Estimates from a network trained on simulations for materials that may not exist (not first-principles results).

We ran ML-DFT-HSE06 on V22H28MnCl6Se10S2 (P-1) and found that its estimated band gap is 1.9 eV. We ran ML-DFT-HSE06 on CoAlAsO (P4/nmm) and found that its estimated band gap is 0.0 eV. We ran ML-DFT-HSE06 on BaGeS2 (Pm) and found that its estimated band gap is 1.5 eV. We ran ML-DFT-HSE06 on NaLiPb2I4Br2 (C2) and found that its estimated band gap is 3.2 eV. When Rb3AuH4 (R-3m) is calculated with ML-DFT-HSE06, the estimated band gap is 3.1 eV. We ran ML-DFT-HSE06 on Li3BaHfN3 (R-3) and found that its estimated band gap is 3.0 eV. When Rb2CdSnTe4 (I-42m) is calculated with ML-G0W0 with spin-orbit coupling, the estimated band gap is 1.8 eV. When C32H28Ag2Cl2N2O4 (P-1) is calculated with ML-DFT-HSE06, the estimated band gap is 3.0 eV. When Sr4Y4Ti9Si2AuO34 (C2/m) is calculated with ML-DFT-HSE06, the estimated band gap is 1.6 eV. When NpGe4PSe2S6 (Cm) is calculated with ML-G0W0 with spin-orbit coupling, the estimated band gap is 2.0 eV. We ran ML-DFT-HSE06 on La28H24N6NiO4S4 (P-1) and found that its estimated band gap is 0.0 eV. We ran ML-HSEsol on NaMgBTe3 (Pnma) and found that its estimated band gap is 2.0 eV. When BaSrZnP2 (Cmc2_1) is calculated with ML-DFT-HSE06, the estimated band gap is 1.1 eV. We ran ML-DFT-HSE06 on HfScAl4Zn2AsS10 (P2_1/m) and found that its estimated band gap is 1.3 eV. We ran ML-DFT-HSE06 on Na3BiSe3 (Pnma) and found that its estimated band gap is 2.5 eV. When Fr2Mg6Ge2PtI22 (Fm-3m) is calculated with ML-DFT-HSE06, the estimated band gap is 1.8 eV. When Ba3CdGe2O8 (P-3m1) is calculated with ML-DFT-HSE06, the estimated band gap is 4.9 eV. We ran ML-DFT-HSE06 on LiCaBiF6 (Cmcm) and found that its estimated band gap is 6.3 eV. We ran ML-DFT-HSE06 on Na2Bi3As3Pb2S12 (Fdd2) and found that its estimated band gap is 2.1 eV. We ran ML-DFT-HSE06 on Ba6TiBi6O17 (P-4) and found that its estimated band gap is 2.6 eV. When NaBiS2 (Fd-3m) is calculated with an ML model of an optimally tuned hybrid with spin-orbit coupling, the estimated band gap is 2.1 eV. When Nd3VO7 (Pnma) is calculated with ML-DFT-HSE06 (remark: 4f levels left out), the estimated band gap is 3.6 eV. We ran ML-DFT-HSE06 on Ba3Nd6Mn2Al4O21 (I4/mmm) (remark: 4f levels left out) and found that its estimated band gap is 2.4 eV. We ran ML-DFT-HSE06 on NaLaTi2O6 (Pmn2_1) and found that its estimated band gap is 3.8 eV.